Machine-learning estimates, not calculations

According to ML-estimated r²SCAN+rVV10, the palladium (111)/B-terminated aluminium diboride-structured magnesium diboride (101̄4) interface (remark: this method has passed no lab check, and failed one on pairs that react) has a W_sep of 3.65 J/m². According to ML-estimated r²SCAN+rVV10, Fm-3m LaP(100) on P63/mmc BaAgP(10-10) has a W_sep of 1.02 J/m². At the ML-estimated r²SCAN+rVV10 level, a film of lithium (110) on molybdenum diphosphide (010) shows a W_sep of 2.1 J/m². At the ML-estimated r²SCAN+rVV10 level, the osmium (0001)/monazite-structured lanthanum phosphate (001) interface (remark: this method failed a lab check: a work of adhesion's change between two substrates) shows a W_sep of 1.01 J/m².